Machine-learning estimates, not calculations

Crystal & Method & Remark & Work of separation [J/m²] \\
\hline
Pm-3m YMg(110) on Pbca HfO2(010) & ML-predicted r2SCAN+rVV10 & this method failed a lab check: work of separation & 2.29 \\
orthorhombic V3B4(001) deposited on hexagonal Li3P(0001) & ML-predicted r2SCAN+rVV10 & this method failed a lab check: work of separation & 1.64 \\
Pnma TiSi(210) on Pnna GeAsSe(001) & ML-predicted r2SCAN+rVV10 & this method failed a lab check: work of separation & 0.92 \\
Pnma Ca2Si(100) on Fm-3m GeTe(100) & ML-predicted r2SCAN+rVV10 & - & 1.28 \\
bcc Cr(100) deposited on cubic MgAu(111) & ML-predicted r2SCAN+rVV10 & - & 2.54 \\
tetragonal MoO2(100) deposited on cubic TlBr(110) & ML-predicted r2SCAN+rVV10 & this method failed a lab check: work of separation & 0.34 \\
Cu(001) on a TiSi(110) (FeB type) substrate & ML-predicted r2SCAN+rVV10 & this method has passed no lab check, and failed one on pairs that react & 2.95 \\
hexagonal InN(10-10) deposited on orthorhombic BaPdS2(010) & ML-predicted r2SCAN+rVV10 & - & 1.67 \\